Estimates, from a fitted model

LiTaS3 / ML-estimated band gap energy / 0.71 electron volts
Summary
Cs2Cd0.12Hg5.88S7
ML-estimated E_g: 1.58 eV